Properties predicted by machine learning for materials that may not exist (not simulated directly).

ML-r²SCAN+rVV10 gives C19H10ClNO4 (Cc) an energy separation to the next conduction band of 0.01 eV.

ML-r²SCAN+rVV10 predicts that Sr8Al4Bi2Te11 (P-3m1) has an energy separation to the next conduction band of 0.10 eV.

ML-DFT-r2SCAN gives MgMnScS4 (C2/c) an energy separation to the next conduction band of 1.44 eV.

ML-DFT-r2SCAN gives the calcium cadmium bismuth fluoride CaCdBi3F13 (P1) an energy separation to the next conduction band of 0.45 eV.

ML-DFT-r2SCAN predicts that the strontium iridium oxide Sr3Ir2O12 (P-3m1) has an energy separation to the next conduction band of 0.05 eV.

ML-DFT-r2SCAN gives the beryllium indium rhodium oxide Be3In4Rh2O12 (P2_1/c) an energy separation to the next conduction band of 0.52 eV.

ML-r²SCAN+rVV10 gives C16H11F3O (P-1) an energy separation to the next conduction band of 0.11 eV.

ML-r²SCAN+rVV10 gives the sodium indium chloride NaIn3Cl8 (C2/m) an energy separation to the next conduction band of 0.64 eV.

ML-DFT-r2SCAN predicts that BaNbAsO6 (P312) has an energy separation to the next conduction band of 1.95 eV.

ML-DFT-r2SCAN predicts that Mg2(LaO4)(OI) (Pnnm) has an energy separation to the next conduction band of 0.03 eV.

ML-DFT-r2SCAN gives Ca15OsO16 (P4/mmm) an energy separation to the next conduction band of 0.09 eV.

ML-r²SCAN+rVV10 gives Ba14Te7Pt7O51 (P21/m) an energy separation to the next conduction band of 0.00 eV.